Machine-learning estimates for possibly hypothetical materials (not first-principles results).

ML-hybrid DFT (HSE06) run on RuGe (space group P213), As on Ge's site (remark: further charges may be stable) finished: E(0/1-) - E_VBM = 0.59 eV
ML-DFT (r2SCAN) run on (102)-oriented FeCo4Ni3 surface (space group P4/mmm) finished: surface energy per unit area = 2.54 J/m^2
ML-DFT (r2SCAN) run on CuZnScS3 (space group R3m) finished: ε∞ (r2SCAN) = 7.79
ML-r2SCAN with HSE06 band edges run on Mn3Si on 6H-SiC(000-1) (remark: this method failed a lab check) finished: Schottky barrier height for electrons = 1.03 eV
ML-r2SCAN+rVV10 run on amorphous In-Si-O (cation ratio In:Si = 52:48) (remark: a learned potential made the glass) finished: dens. = 4.64 g/cm3
ML-r2SCAN+rVV10 with HSE06 band edges run on Pnma PbCl2(100) on F-43m AlAs(100) finished: valence-band edge of PbCl2 above that of AlAs = -1.99 eV
ML-DFT (r2SCAN) run on Se5Zn6 (space group R-3m) finished: estimated band-gap energy = 0.40 eV
ML-r2SCAN+rVV10 with HSE06 band edges run on Bi2Te2S (space group R-3m), C on the S site, Δμ at the growth limit of lowest defect ΔHf (remark: further charges may be stable) finished: defect formation energy E^f for a mid-gap Fermi level = 4.34 eV